Estimates, from a fitted model

For each compound: ML-estimated Debye θ [kelvin]; ML-estimated formation enthalpy [eV/atom]; ML-estimated thermal conductivity [W/(cm K)]
Ta2Pt2.92Te0.08Si5 (Ibam, No. 72) | 310 -0.62 0.08
SrGeAs2 | 230 -0.64 0.027
MnGeRu | 370 -0.29 0.08
ScTaTeVZr | 260 -0.51 0.039
RhNiZn2 | 380 -0.39 1.1
ZnTb6Ba2Sb2O17 | 410 -3.15 0.015
CrSiSe3 | 260 -0.63 0.020
Au0.55Pd0.45Te2 | 180 -0.16 0.014